Surrogate-model predictions

Task: estimate the estimated r2SCAN+rVV10 result for MnIr(110) deposited on NbSe3(10-1).
Answer: work of separation 1.68 J/m2

Task: estimate the estimated r2SCAN+rVV10 result for CoB(110) deposited on Ta(110).
Answer: work of separation 5.64 J/m2

Task: estimate the estimated r2SCAN+rVV10 result for PtIn2(110) deposited on Os(0001).
Answer: work of separation 3.23 J/m2

Task: estimate the estimated r2SCAN+rVV10 result for F-43m CdTe(110) on Im-3 CoSb3(110).
Answer: work of separation 0.88 J/m2

Q: What does estimated r2SCAN+rVV10 give for Ti(0001) deposited on Ir2Si(010)?
A: The work of separation is 5.78 J/m2.

Task: estimate the estimated r2SCAN+rVV10 result for tetragonal ZrO2(100) deposited on TbNiSb(110).
Answer: work of separation 1.61 J/m2

Task: estimate the estimated r2SCAN+rVV10 result for HfSi(001) deposited on YbSi2(10-11).
Answer: work of separation 1.86 J/m2

Task: estimate the estimated r2SCAN+rVV10 result for WN(0001) deposited on Ba3Nb2O8(0001) (remark: this method failed a lab check: work of separation).
Answer: work of separation 0.87 J/m2

Task: estimate the estimated r2SCAN+rVV10 result for Pm-3m Ni3Si(100) on P-1 HfZrO4(101) [baddeleyite (-101)] (remark: this method failed a lab check: work of separation).
Answer: work of separation 1.76 J/m2

Task: estimate the estimated r2SCAN+rVV10 result for In(110) deposited on Ba3GeO(010) (remark: this method failed a lab check: work of separation).
Answer: work of separation 0.99 J/m2

Task: estimate the estimated r2SCAN+rVV10 result for bcc W(111) deposited on TiB(101).
Answer: work of separation 4.91 J/m2

Task: estimate the estimated r2SCAN+rVV10 result for F-43m AlAs(110) on R-3m NaRhO2(0001).
Answer: work of separation 0.64 J/m2